Estimates only: a machine-learned model predicted what each named method would give, and no value below is a calculation or measurement. Some random noise has been added.

Entry for RuAl(110) on orthorhombic perovskite-type YAlO3(100) with Cl at a coverage of 2/3 ML trapped beneath the film (remark: this method failed a lab check: a work of adhesion's change between two substrates): ML-r2SCAN+rVV10 relaxed work of separation (cost per unit area of detaching the film, with the impurity on the more favourable face) = 1.0 J/m².
Using ML-r2SCAN, we find that the interfacial dopant segregation energy for interstitial Cl at an interface site in the Ti3Pd5/Si(110) stack (remark: an idealized interface) is -2.8 eV.
Estimated segregation energy per dopant atom for the Sb (arsenic type)/SiGe(001) heterointerface hosting Mg substituting for Si (remark: an idealized interface) (ML-r2SCAN): -2.31 eV.
Next is a single Mo atom replacing Ge with one Pt atom in an interstitial position as its nearest neighbour in germanium, where ML-HSE06 puts the neutral-state binding energy at 2.11 eV.
If ML-HSE06 is used for a defect pair in monoclinic ZrO2 with an interstitial Ni atom next to a vacancy left by a missing Zr atom (remark: all defects neutral), the resulting pairwise binding energy is 7.4 eV.
Within ML-r2SCAN, the relaxed adhesion energy (work per area to split the interface, minimized over which surface keeps the impurity) for W(110) deposited over a sheet density of 7.9e14 B atoms per cm² on X2 oxyorthosilicate-type Y2SiO5(-111) (remark: not checked against measurements) comes to 1.4 J/m².
Using ML-r2SCAN, we find that the segregation energy (negative when the best interface site is more stable than a site inside the semiconductor) for Al occupying one Si site at the interface of Sb on Si(111) (remark: an idealized interface) is about -1.1 eV.
The short answer is that the ML-r2SCAN segregation energy (negative when the best interface site is more stable than a site inside the semiconductor) for the Be-on-Si substitution at the interface that Si(111) forms with Ti2Ga3 (remark: an idealized interface) is -1.9 eV.
In the case of Sn(100) on anti-anatase-type Mo2N(101) with an amount of Al equivalent to 3/4 ML between them (remark: not checked against measurements), the relaxed film-substrate work of separation from ML-r2SCAN is 1.2 J/m².
The entry for a monovacancy with one B and three P substituted in its first shell in Ge (Fd-3m) records the ML-HSE06 full dissociation energy (cost of separating the cluster into a vacancy and individual dopants, all neutral) as 4.5 eV.
